compound, theory, remark, adhesion energy Wad (capped at twice the metal's surface energy) [J/m²]
Sn (100)/Sn-terminated 211 MAX-structured Zr2SnC (0001), ML-r2SCAN+rVV10, this method failed a lab check, 1.21